Rough figures, taken from calculations and perturbed at random

compound; case; functional; (1+/0) charge transition level below the CBM [eV]
c-BN; substitutional Mg impurity at the B site (Mg_B); approximate DFT-HSE06; 5.69